Wherever a method is named below, the value is a machine-learned estimate of what it would give, not a calculation or measurement. Some random noise has been added.

In this work, the binding energy of the added interstitial for N at an interstitial site held at a single In4V defect in Si (silicon) (remark: all defects neutral) at the surrogate HSE level is 1.6 eV.
This section concerns one Nb atom in an interstitial position sitting between the Sn film and the Si(111) surface (remark: an idealized interface), whose segregation energy per atom (most stable interface position minus a position inside the semiconductor) in surrogate r²SCAN is about -1.1 eV.
The Eb (positive if bound) for neutral defects for the Fe_Mg–S_O center in magnesia (MgO) (Fm-3m), according to surrogate HSE, is 0.82 eV.
The surrogate HSE functional places the interstitial binding energy (relative to the existing neutral cluster and a distant neutral interstitial, positive if bound) for diamond-cubic Ge (Fd-3m) containing interstitial Na attached to a vacant site bordered by one Al in substitutional positions at 1.2 eV.
Estimated neutral-interstitial binding energy for Nb at an interstitial site attached to the dopant-decorated vacancy Si3V in germanium (surrogate HSE): about 3.4 eV.
We consider Se on Ge's site next to Sn on Ge's site in diamond-cubic Ge (Fd-3m), for which the surrogate HSE binding energy (positive if they attract) (between neutral defects) is 0.92 eV.
In the case of an interstitial Li atom at the interface between ErAu (relaxed from COD 1510124) and Si(111) (remark: an idealized interface), the segregation energy per dopant atom from surrogate r²SCAN is -0.5 eV.
With exchange and correlation described by surrogate r²SCAN, the relaxed adhesion energy (work per area to split the interface, minimized over which surface keeps the impurity) for the interface between In(101) and sinoite-structured Si2N2O(010) containing 1.3e15 atoms/cm² of Mg (remark: not checked against measurements) is about 1.1 J/m².
Surrogate HSE predicts the stepwise interstitial binding energy for the complex formed when the Cr_i defect joins the vacancy-centred N2V cluster in diamond-cubic Ge (remark: all defects neutral) to be about 3.7 eV.
